Neural-network predictions (not simulated directly).

[ML-r2SCAN+rVV10] hafnium (10-10)/single-layer antimonene contact: rigid work of separation = 4.5 J m-2
[ML-HSE06] AgCuCo2F8 (silver copper cobalt fluoride) (Cmmm): estimated VBM–CBM gap = 0.2 eV
[ML-r2SCAN+rVV10] face-centered cubic gold (111) with a cubic yttrium nitride (100) overlayer (remark: this method failed a lab check): work of separation W_sep = 1.5 J m-2
[ML-r2SCAN+U] Ba2CoSi2S7 (P-42_1m), (Co_Si + Si_Co) defect complex, charge: 0: energy required to interchange two atoms on nearby lattice sites = 1.9 eV
[ML-r2SCAN+rVV10] KAcS2 (potassium actinium sulfide) (R-3m): ΔH_f = -2.2 eV/atom
[ML-HSE06] Ca3PdTi2O9 (P4/mmm): estimated VBM–CBM gap = 1.8 eV
[ML-r2SCAN+rVV10] C7H7N2O8Pr (R-3m): conduction-band effective mass = 5 m0
[ML-r2SCAN+rVV10, averaged at 300 K] Tl2Zn4H5O2F5 (P321): direction-averaged hole mass = 2.3 m0
[ML-r²SCAN] Yb3Si5 deposited on CdZnTe2 (001): interfacial energy per unit area (γ_int) = 0.1 J m-2
[ML-r2SCAN with HSE06 band edges] BeZnO2 (beryllium zinc oxide) (Pmc2_1), Zn vacancy (VZn), at the allowed chemical potentials that minimize its formation energy (remark: further charges may be stable): defect formation enthalpy with the Fermi energy at midgap = 2.3 eV
[ML-r2SCAN with HSE06 band edges] HfNi2Ga deposited on zinc telluride (110) (remark: this method failed a lab check): E_c − E_F at the interface = 1.0 eV
[ML-r2SCAN+rVV10] KAgIn2Cl8 (potassium silver indium chloride) (I-4): m_h = 12 m0
[ML-r2SCAN+rVV10 with HSE06 band edges] trigonal hafnium ditelluride (0001) deposited on wurtzite-stannite Cu2CdSiS4 (110) (remark: this method failed a lab check): E_c − E_F at the interface = 1.7 eV
[ML-r²SCAN] WMo on amorphous HfO2 (remark: a learned potential made the glass; this method failed a lab check): effective work function = 3.9 eV
[ML-r²SCAN] Ti3Sn on an amorphous alumina substrate (remark: a learned potential made the glass): unrelaxed work of adhesion = 1.6 J m-2
[ML-r2SCAN+rVV10] a-Zr-Si-O-N (cation ratio Zr:Si = 66:34, N/(N+O) = 0.32) (remark: a learned potential made the glass): material density = 4.7 g/cc